# Predictions of a model fitted to DFT for known or invented materials

| Compound | Space group | System | Functional | Remark | Result |
|---|---|---|---|---|---|
| Nb3Pb/amorphous HfSiO4 interface, with 2 O/nm² at the interface | - | - | ML-r2SCAN | a learned potential made the glass; this method failed a lab check | eWF 4.48 eV |
| NbFe3Mn8 | P3m1 | - | ML-r2SCAN | - | unscreened plasma frequency 1.27 eV |
| Na2MnO2 | Immm, No. 71 | point defect V(Na) | ML-HSE06 | further charges may be stable | E(0/-) - E_VBM 0.60 eV |
| h-BN monolayer in contact with In (001) | - | - | ML-r²SCAN+rVV10 | - | unrelaxed separation energy per unit area 0.28 J m⁻² |